Learned estimates of DFT results for real and hypothetical materials (not first-principles results):

* Ca9Te4As2S2 [P-31m], neutral Te vacancy, Te-rich: ML-r2SCAN+rVV10 E_form 4.47 eV
* hexagonal YAg₂ [P6/mmm], neutral silver monovacancy (V_Ag), μ_Ag at the Ag-rich limit: ML-DFT-r2SCAN E_form 1.00 eV
* cubic In₁₅Co₂₀Ni₁₃ [F4̄3m], neutral nickel monovacancy (V_Ni), μ_Ni at the Ni-rich limit: ML-DFT-r2SCAN E_form 0.10 eV
* cubic CuIn₃O₆ [Ia3̄], neutral oxygen monovacancy (V_O), μ_O at the O-rich limit: ML-DFT-r2SCAN E_form 1.87 eV